Estimated by a model fitted to DFT

surrogate r2SCAN+rVV10 gives cubic HoAs(100)/tetragonal Nb4N5(100) an ideal work of separation of 1.7 J m-2. surrogate r2SCAN+rVV10 gives P-6m2 WC(11-20) on I4/mcm Mo5Ge3(101) an ideal work of separation of 5.2 J m-2. surrogate r2SCAN+rVV10 gives orthorhombic Pd7Se4(100)/cubic Au(111) an ideal work of separation of 1.9 J m-2. surrogate r2SCAN+rVV10 gives Pt(111) on NiGe(111) (MnP structure) (remark: this method has passed no lab check, and failed one on pairs that react) an ideal work of separation of 3.9 J m-2. surrogate r2SCAN+rVV10 predicts that Pnma GeSe(100) on Cmcm BaZnOS(011) has an ideal work of separation of 0.6 J m-2. surrogate r2SCAN+rVV10 predicts that cubic LiZn(110)/tetragonal InGaAs2(100) [zincblende (110)] (remark: this method failed a lab check: work of separation) has an ideal work of separation of 1.7 J m-2. surrogate r2SCAN+rVV10 predicts that cubic CsCl(110)/orthorhombic CaZrO3(010) has an ideal work of separation of 0.5 J m-2. surrogate r2SCAN+rVV10 gives rhombohedral LaCuO3(10-14)/cubic SrTl(110) an ideal work of separation of 3.2 J m-2. surrogate r2SCAN+rVV10 gives I41md TaP(001) on Cmcm Fe3Al2Si4(021) an ideal work of separation of 4.6 J m-2. surrogate r2SCAN+rVV10 gives cubic RhSi(111)/cubic SrPd2(111) an ideal work of separation of 2.8 J m-2. surrogate r2SCAN+rVV10 predicts that cubic Co2FeAl(100)/monoclinic Ni3Sn4(001) has an ideal work of separation of 4 J m-2. surrogate r2SCAN+rVV10 gives tetragonal Ta2Ni(110)/tetragonal Ta2B(001) an ideal work of separation of 5.3 J m-2. surrogate r2SCAN+rVV10 gives orthorhombic SrSn(001)/monoclinic Co2Al9(001) an ideal work of separation of 1.6 J m-2. surrogate r2SCAN+rVV10 gives I41md TaP(101) on Pm-3m ScAl3(111) an ideal work of separation of 2.6 J m-2. surrogate r2SCAN+rVV10 predicts that trigonal Ta2N(0001)/cubic PbTe(110) (remark: this method failed a lab check: work of separation) has an ideal work of separation of 2 J m-2. surrogate r2SCAN+rVV10 predicts that orthorhombic Cu3Al(021)/cubic Ag(100) has an ideal work of separation of 2.3 J m-2. surrogate r2SCAN+rVV10 predicts that cubic ScPt3(110)/tetragonal Fe2B(101) has an ideal work of separation of 4.1 J m-2. surrogate r2SCAN+rVV10 predicts that tetragonal Mo2N(100)/tetragonal WSi2(101) has an ideal work of separation of 3.2 J m-2. surrogate r2SCAN+rVV10 gives orthorhombic Si2N2O(100)/hexagonal LiO(0001) an ideal work of separation of 1.2 J m-2. surrogate r2SCAN+rVV10 predicts that C2/m Gd3BiO3(001) on P63mc CdBr2(0001) [4H polytype] has an ideal work of separation of 0.5 J m-2. surrogate r2SCAN+rVV10 gives cubic Nb(110)/rhombohedral CaGa2As2(11-20) (remark: this method failed a lab check: work of separation) an ideal work of separation of 2.5 J m-2. surrogate r2SCAN+rVV10 predicts that P4/mbm Hf3Si2(110) on P63/mmc InSe(0001) (remark: this method failed a lab check: work of separation) has an ideal work of separation of 2.4 J m-2. surrogate r2SCAN+rVV10 predicts that cubic PtSn2(110)/cubic ZrRu(100) has an ideal work of separation of 3 J m-2. surrogate r2SCAN+rVV10 predicts that cubic TiRe(100)/cubic CdO(100) (remark: this method failed a lab check: work of separation) has an ideal work of separation of 3.2 J m-2. surrogate r2SCAN+rVV10 predicts that P4/nmm ZrSiS(001) on Cmcm Fe3Al2Si4(001) has an ideal work of separation of 1.6 J m-2. surrogate r2SCAN+rVV10 predicts that cubic NaH(100)/tetragonal GeO2(110) has an ideal work of separation of 0.6 J m-2. surrogate r2SCAN+rVV10 predicts that tetragonal W5Si3(100)/cubic MgTe2(100) (remark: this method failed a lab check: work of separation) has an ideal work of separation of 1.8 J m-2. surrogate r2SCAN+rVV10 predicts that Pm-3m CuAu3(100) on Pnma ZrPtGe(101) has an ideal work of separation of 3 J m-2. surrogate r2SCAN+rVV10 predicts that cubic NdHg(111)/cubic HfRu(111) has an ideal work of separation of 3.3 J m-2. surrogate r2SCAN+rVV10 gives P-3m1 PtS2(0001) on P21/m V2O5(001) an ideal work of separation of 0.3 J m-2. surrogate r2SCAN+rVV10 gives I4/mmm WSi2(101) on I4/mcm Ta2Ni(101) an ideal work of separation of 4.6 J m-2. surrogate r2SCAN+rVV10 predicts that a Sb(0001)/TiSi(110) stack (remark: this method has passed no lab check, and failed one on pairs that react) has an ideal work of separation of 0.9 J m-2.